| formula | space group | case | theory | result |
|---|---|---|---|---|
| PrFrS2 | R-3m | - | ML-DFT-r2SCAN | mean lattice thermal conductivity with one isotope of each element at 300 K by the Boltzmann equation in r2SCAN 2.67 W/(m K) |
| V3NbLi3NaO12 | C2/m | temperature: 300 | ML-DFT-r2SCAN | mean lattice thermal conductivity with one isotope of each element at 300 K by the Boltzmann equation in r2SCAN 1.84 W/(m K) |
| Zn2SrN2 | P-3m1 | evaluated at temperature T = 300 K | ML-DFT-r2SCAN | isotopically pure lattice thermal conductivity 8.5 W/(m K) |
| In2GeSe | I-42d | evaluated at temperature T = 300 K | ML-r²SCAN+rVV10 | isotopically pure lattice thermal conductivity 6.3 W/(m K) |
| CaBa2Se3 | Immm | evaluated at temperature T = 300 K | ML-r²SCAN+rVV10 | isotopically pure lattice thermal conductivity 4.5 W/(m K) |
| BiSrO3 | R3 | evaluated at temperature T = 300 K | ML-DFT-r2SCAN | isotopically pure lattice thermal conductivity 2.42 W/(m K) |
| Ga2TeS2 | Cc | evaluated at temperature T = 300 K | ML-DFT-r2SCAN | isotopically pure lattice thermal conductivity 4.7 W/(m K) |
| ZnCaGeO4 | Pnma | - | ML-r²SCAN+rVV10 | mean lattice thermal conductivity with one isotope of each element at 300 K by the Boltzmann equation in r2SCAN 4.2 W/(m K) |
| LaB3O6 | Pbcn | temperature: 300 | ML-DFT-r2SCAN | mean lattice thermal conductivity with one isotope of each element at 300 K by the Boltzmann equation in r2SCAN 5.8 W/(m K) |
| AlSeF | R3m | evaluated at temperature T = 300 K | ML-r²SCAN+rVV10 | isotopically pure lattice thermal conductivity 11.7 W/(m K) |
| MnSn2S6 | Fdd2 | at 300 K | ML-DFT-r2SCAN | isotopically pure lattice thermal conductivity 2.92 W/(m K) |
| TaSn3Nd3PbO14 | P3_121 | temperature: 300 | ML-DFT-r2SCAN | mean lattice thermal conductivity with one isotope of each element at 300 K by the Boltzmann equation in r2SCAN 1.39 W/(m K) |
| In3GaF6 | Fmmm | temperature: 300 | ML-DFT-r2SCAN | mean lattice thermal conductivity with one isotope of each element at 300 K by the Boltzmann equation in r2SCAN 0.73 W/(m K) |
| Co5Ba5O14 | C2 | evaluated at temperature T = 300 K | ML-r²SCAN+U | isotopically pure lattice thermal conductivity 2.55 W/(m K) |
| HfNbAs3O12 | Fmm2 | evaluated at temperature T = 300 K | ML-DFT-r2SCAN | isotopically pure lattice thermal conductivity 1.60 W/(m K) |
| PbTiSr2O6 | P-1 | evaluated at temperature T = 300 K | ML-DFT-r2SCAN | isotopically pure lattice thermal conductivity 2.25 W/(m K) |
| Al6PoGe2S12 | I4/m | evaluated at temperature T = 300 K | ML-r²SCAN+rVV10 | isotopically pure lattice thermal conductivity 2.48 W/(m K) |
| Sc2Na3SbS6 | C2/m | evaluated at temperature T = 300 K | ML-DFT-r2SCAN | isotopically pure lattice thermal conductivity 2.14 W/(m K) |
| CrAlMgO4 | Pbca | evaluated at temperature T = 300 K | ML-r²SCAN+U | isotopically pure lattice thermal conductivity 27.3 W/(m K) |
| Co2BiTe2RuO11 | Amm2 | evaluated at temperature T = 300 K | ML-r²SCAN+U | isotopically pure lattice thermal conductivity 4.2 W/(m K) |
| SnO | P2_12_12_1 | evaluated at temperature T = 300 K | ML-DFT-r2SCAN | isotopically pure lattice thermal conductivity 2.40 W/(m K) |
| Sc2Sr3S6 | P2_13 | evaluated at temperature T = 300 K | ML-r²SCAN+rVV10 | isotopically pure lattice thermal conductivity 1.12 W/(m K) |
| TlSbTe2 | P42 | - | ML-DFT-r2SCAN | mean lattice thermal conductivity with one isotope of each element at 300 K by the Boltzmann equation in r2SCAN 0.54 W/(m K) |
| Mo6FeIn3MgF30 | P-1 | evaluated at temperature T = 300 K | ML-DFT-r2SCAN | isotopically pure lattice thermal conductivity 0.98 W/(m K) |